amorphous Mg27Al26Mn24Si23 oxide by ML-HSE06 (remark: a learned potential made the glass) -> predicted band gap Eg including band-tail states 4.32 eV
Sm6Os5Be7 (P63/mcm) by ML-r²SCAN -> incompressibility 102 GPa
amorphous As97Y3 oxide by ML-r²SCAN (remark: a learned potential made the glass) -> E_form -1.82 eV per atom
TiMo/a-SiO2 by ML-r²SCAN (remark: a learned potential made the glass) -> unrelaxed W_sep 2.85 J/m²
orthorhombic FeOSrTe (No. 62), temperature: 300 K by ML-r2SCAN+rVV10 -> κ_lat without phonon-isotope scattering 3.9 W m⁻¹ K⁻¹
Mg6NiPt (Cmmm) by ML-r²SCAN -> rigidity modulus 28.6 GPa
tetragonal Ag2BO4Rh (No. 82), (210) surface plane by ML-r²SCAN -> surface formation energy 0.78 J/m²
amorphous Ga87Ag13 oxynitride with 8% N by ML-r²SCAN (remark: a learned potential made the glass) -> dielectric constant κ (static) 12.2
BiNbO4(010) [Pnna]/NaMgF3(010) [Pnma] interface by ML-r2SCAN+rVV10 (remark: this method failed a lab check) -> interfacial work of separation 0.71 J/m²
CaAl2Cl8 (P21/c) by ML-r2SCAN+rVV10 -> effective mass of holes 10.0 mₑ
a-Fe89B11 by ML-r²SCAN (remark: a learned potential made the glass) -> E_form 0.08 eV per atom
MgZr3Cu8 (R3m) by ML-r²SCAN -> plasma energy ħω_p 3.07 eV